Within ML-HSE, Sr3Mo2O9 (C2/c, no. 15) is found to have an electronic permittivity of 4.33.
Within ML-r2SCAN and r2SCAN+rVV10, Ca12Ga2As3P10 (C2/c) is found to have an electronic permittivity of 8.9.
Within ML-HSE, BaSr2Fe2Si4O14 (C2, no. 5) is found to have an electronic permittivity of 3.17.
Rb2CoVS4 (Fddd, no. 70) was studied in ML-r2SCAN and r2SCAN+rVV10, where its electronic permittivity equals 5.43.
Within ML-r2SCAN and r2SCAN+rVV10, K2AcPuS4 (P2/m, no. 10) is found to have an electronic permittivity of 4.59.
Within ML-r2SCAN and HSE06, Mg2In2Te5 (C2) is found to have an electronic permittivity of 6.61.
CaBeGe2P4 (P-6, no. 174) was studied in ML-r²SCAN, where its electronic permittivity by r2SCAN equals 10.7.
Within ML-r2SCANh, Tl2Cd3Ag4Sn3S12 (Cm) is found to have an electronic permittivity of 6.14.
Ge2SiAs2 (C2/m, no. 12) was studied in ML-r²SCAN, where its electronic permittivity by r2SCAN equals 12.1.
Within ML-HSE, Hf4Ti4Cd7NiO24 (C222, no. 21) is found to have an electronic permittivity of 4.63.
Within ML-r2SCAN+U and HSE06, KV3Si6O17 (C2/m, no. 12) is found to have an electronic permittivity of 2.82.
TlP2F12 (P-1, no. 2) was studied in ML-HSE, where its electronic permittivity equals 2.03.
Within ML-HSE, Li4Mg3NiF20 (P-1, no. 2) is found to have an electronic permittivity of 2.56.
VFeO3 (R-3c, no. 167) was studied in ML-HSE06, on the structure from r2SCAN+U, where its electronic permittivity equals 6.44.
Within ML-r²SCAN, Sb(BO3)(SO3) (P31c, no. 159) is found to have an electronic permittivity by r2SCAN of 3.28.
Within ML-r²SCAN, Ba3MoO6 (P21/c, no. 14) is found to have an electronic permittivity of 4.54.
Within ML-r²SCAN, Na3Li3In2O6 (P-6) is found to have an electronic permittivity of 3.35.
SrCdSnSe4 (Ama2) was studied in ML-r²SCAN, where its electronic permittivity by r2SCAN equals 6.12.
silver hexathiohypodiphosphate (P21/c, no. 14) was studied in ML-r²SCAN, where its electronic permittivity by r2SCAN equals 6.46.
germanium(II) selenide (P213, no. 198) was studied in ML-r²SCAN, where its electronic permittivity by r2SCAN equals 12.5.
RhSi2P3 (Cc, no. 9) was studied in ML-r²SCAN, where its electronic permittivity by r2SCAN equals 18.1.
YRhSe (F-43m, no. 216) was studied in ML-r²SCAN, where its electronic permittivity equals 16.1.
Within ML-r2SCAN and HSE06, Ca3Cu2O4F2 (I4/mmm, no. 139) is found to have an electronic permittivity of 3.87.
Mn2Zn2Cu3P4O20 (Cm, no. 8) was studied in ML-HSE, where its electronic permittivity equals 3.89.
Within ML-r²SCAN, Gd8Bi2O15 (Pm, no. 6) is found to have an electronic permittivity of 4.44.
Within ML-r²SCAN, TmAsO4 (I41/a) is found to have an electronic permittivity by r2SCAN of 3.72.
potassium magnesium trichloride (R3c, no. 161) was studied in ML-r²SCAN, where its electronic permittivity by r2SCAN equals 2.67.
Gd2Pt2O7 (P4, no. 75) was studied in ML-HSE06, on the structure from r2SCAN, where its electronic permittivity equals 5.94.
Within ML-r²SCAN, Sc7Sb8RhO24 (Pnma, no. 62) is found to have an electronic permittivity of 5.49.
Rb2UO4 (I4/mmm) was studied in ML-r²SCAN, where its electronic permittivity by r2SCAN equals 3.54.
La2Te4O11 (C2/c, no. 15) was studied in ML-r2SCANh, where its electronic permittivity equals 4.03.
Within ML-r²SCAN, Mg3InN3 (P4/mmm) is found to have an electronic permittivity by r2SCAN of 7.16.